Learned estimates of DFT results for materials that may not exist (not first-principles results).

According to ML-r²SCAN, RbSc3F10 (space group Pmma, no. 51) has an elastic stiffness C33 of 103 GPa.